Predictions of a model fitted to DFT for materials that may not exist:

We ran ML-r2SCAN meta-GGA on Sc12Mn3InNi8 (P3m1) and found that its E_coh is 4.43 eV/atom.
We ran ML-r2SCAN meta-GGA on La2Ni3Sc5 (Ibam) and found that its E_coh is 4.50 eV/atom.
We ran ML-r2SCAN meta-GGA on Ba7Mg13Si9Ge3 (P63mc) and found that its E_coh is 3.20 eV/atom.
We ran ML-r2SCAN+rVV10 on ZnIn2Ga2As4Se (Cm) and found that its E_coh is 3.23 eV/atom.